Approximate values from a learned model for materials that may not exist:

| Compound | Theory | Remark | Static dielectric constant |
|---|---|---|---|
| amorphous Sn62Si24Zn14 oxide | ML-r²SCAN | a learned potential made the glass | 11.7 |
| In$_{0.4}$Zn$_{0.39}$Sn$_{0.21}$O$_{1.41}$ glass | ML-r²SCAN | a learned potential made the glass | 15.2 |
| Sr$_{0.85}$La$_{0.15}$O$_{x}$N$_{y}$ glass (N/(N+O) = 0.05) | ML-r²SCAN | a learned potential made the glass | 15.8 |
| Si$_{0.57}$Ge$_{0.26}$B$_{0.17}$O$_{1.915}$ glass | ML-r²SCAN | a learned potential made the glass | 4.17 |
| S$_{25}$Sb$_{49}$Ti$_{26}$ glass | ML-r²SCAN | a learned potential made the glass | 30.6 |
| La$_{0.74}$Hf$_{0.26}$O$_{1.63}$ glass | ML-r²SCAN | a learned potential made the glass | 24.7 |
| La$_{0.36}$B$_{0.32}$Si$_{0.22}$Ti$_{0.1}$O$_{1.66}$ glass | ML-r²SCAN | a learned potential made the glass | 12.9 |
| Hf$_{0.62}$Mg$_{0.38}$O$_{1.62}$ glass | ML-r²SCAN | a learned potential made the glass | 16.7 |
| amorphous Ti62Nb38 oxide | ML-r²SCAN | a learned potential made the glass | 29.1 |
| Sn$_{0.51}$In$_{0.23}$W$_{0.16}$Ta$_{0.1}$O$_{2.095}$ glass | ML-r²SCAN | a learned potential made the glass | 15.2 |
| As$_{57}$Ge$_{25}$Te$_{18}$ glass | ML-r²SCAN | a learned potential made the glass | 20.4 |
| amorphous K76As10Ta7Hf7 oxynitride with 17% N | ML-r²SCAN | a learned potential made the glass | 10.6 |
| amorphous Ti35Ta34Zr31 oxide | ML-r²SCAN | a learned potential made the glass | 23.3 |
| Zn$_{0.58}$Ga$_{0.25}$Si$_{0.17}$O$_{1.295}$ glass | ML-r²SCAN | a learned potential made the glass | 10.5 |
| amorphous B52N39Fe5C4 at 2.928 g/cm³ | ML-r²SCAN | a learned potential made the glass | 10.2 |
| amorphous Al68Zr32 oxynitride with 50% N | ML-r²SCAN | a learned potential made the glass | 15.6 |
| Al$_{0.56}$Zn$_{0.28}$Hf$_{0.16}$O$_{1.44}$ glass | ML-r²SCAN | a learned potential made the glass | 11.4 |
| B$_{0.64}$Si$_{0.3}$La$_{0.06}$O$_{1.65}$ glass | ML-r²SCAN | a learned potential made the glass | 4.52 |
| Zr$_{0.37}$Hf$_{0.35}$La$_{0.21}$Mg$_{0.07}$O$_{1.825}$ glass | ML-r²SCAN | a learned potential made the glass | 22.0 |
| Ca$_{0.61}$Si$_{0.39}$O$_{1.39}$ glass | ML-r²SCAN | a learned potential made the glass | 10.0 |
| amorphous S58N42 at 2.607 g/cm³ | ML-r²SCAN | a learned potential made the glass | 7.7 |
| La$_{0.82}$B$_{0.09}$Ta$_{0.09}$O$_{1.59}$ glass | ML-r²SCAN | a learned potential made the glass | 24.8 |
| Sr$_{0.5}$Al$_{0.5}$O$_{1.25}$ glass | ML-r²SCAN | a learned potential made the glass | 10.8 |
| amorphous Ti67Al13Sr11Zr9 oxide | ML-r²SCAN | a learned potential made the glass | 23.4 |
| amorphous Sn76Al13Ti11 oxide | ML-r²SCAN | a learned potential made the glass | 14.7 |
| amorphous La46Y34Al20 oxide | ML-r²SCAN | a learned potential made the glass | 20.4 |
| S$_{44}$Sb$_{51}$Si$_{5}$ glass | ML-r²SCAN | a learned potential made the glass | 23.8 |
| Si$_{0.72}$P$_{0.28}$O$_{2.14}$ glass | ML-r²SCAN | a learned potential made the glass | 4.11 |
| Si$_{0.49}$B$_{0.33}$Na$_{0.18}$O$_{1.565}$ glass | ML-r²SCAN | a learned potential made the glass | 4.59 |
| Ga$_{0.59}$Zn$_{0.3}$Sn$_{0.11}$O$_{1.405}$ glass | ML-r²SCAN | a learned potential made the glass | 12.3 |
| Hf$_{0.44}$Zr$_{0.37}$La$_{0.12}$Bi$_{0.07}$O$_{x}$N$_{y}$ glass (N/(N+O) = 0.06) | ML-r²SCAN | a learned potential made the glass | 22.8 |
| amorphous Hf47N48H5 at 2.608 g/cm³ | ML-r²SCAN | a learned potential made the glass | 18.4 |